| formula | symmetry | case | theory | remark | result |
|---|---|---|---|---|---|
| Si–Ta–Al–O–N glass (23.3 at.% Si, 7.6 at.% Ta, 3.8 at.% Al, 52.8 at.% O and 12.4 at.% N) | - | - | ML-r²SCAN | a learned potential made the glass | formation energy E_f -2.50 eV atom⁻¹ |
| SrB2C2 | I4/mcm, #140 | Si_B center | ML-HSE06 | further charges may be stable | ε(+1/0) − Ev 0.95 eV |